Estimates, from a fitted model

For each compound: ML-estimated highest zone-center phonon frequency [cm-1]; ML-estimated thermal conductivity [W/m·K]
K2MnGe3H21 1900, 1.8
ScSe2 280, 2.6
Si2AgHg 390, 18
Rb3CoSb2Cl11 310, 0.50
KMn2 intermetallic 270, 4.9
NdCuPO 440, 3.7
Rb5Fe3Ge2O11 820, 2.1
sodium rhodium carbide Na2RhC2 1800, 5.3
KEr(CO3)2 1500, 1.9
potassium bismuth chloride K3Bi2Cl9 280, 0.48
MoC4O2Cl4 1800, 2.5
NiGeO3 740, 10
lanthanum tin selenide La2SnSe5 [Pbam, No. 55] 210, 0.9
CH2Cl2N 3000, 2.0
CsAgSnF6 590, 0.9
Sn2Pt3S2 340, 9